Source of all values: a machine-learned model estimating the named method's output, not calculations or measurements. Some random noise has been added.

System: the complex formed when an interstitial Au atom joins a complex of one vacancy and one Ga on adjoining lattice sites in diamond-cubic germanium; functional: ML-HSE06; neutral-interstitial binding energy: 4.29 eV.
The table lists the ML-r2SCAN segregation energy (energy change on moving the dopant from inside the semiconductor to its most stable interface site) for N on a host lattice site at the Ta2Si/Si (001) interface (remark: an idealized interface) as about -2.4 eV.
We report the ML-HSE06 binding energy of the complex (> 0 is attractive) for neutral defects for a pair made of vanadium on a lattice site and interstitial Zr in Si-I as about 1.83 eV.
The value we adopt for the ML-r2SCAN interface segregation energy (lowest-energy interface site minus semiconductor bulk site) of the Cu_i defect at the plane of contact between Yb3Ge5 and Si (111) (remark: an idealized interface) is -0.43 eV.
Modelling Bi (0001) in contact with YOF (0001) across an interface containing F at 2.7 atoms per nm² (remark: this method failed a lab check: a work of adhesion's change between two substrates) with ML-r2SCAN+rVV10, one finds that the work of adhesion (energy per area to part the interface into relaxed surfaces, leaving the impurity where the energy is lower) is 0.5 J m⁻².
